Cs2Sc6InBi3Se12 (No. 2), holmium replacing scandium by ML-HSE (remark: further charges may be stable; 4f levels left out) => transition level below conduction band (+1/0) 1.23 eV
Cd2Ge2NP3 (No. 5), nitrogen-site vacancy by ML-r²SCAN with HSE06 band edges (remark: further charges may be stable) => transition level below conduction band (+1/0) 0.51 eV
Tb3FrSiSe7 (No. 173), aluminum replacing francium by ML-HSE (remark: further charges may be stable; 4f levels left out) => transition level below conduction band (+1/0) 1.04 eV
tin disulfide (No. 194), nitrogen replacing sulfur by ML-r²SCAN+rVV10 with HSE06 band edges (remark: further charges may be stable) => transition level below conduction band (+1/0) 1.31 eV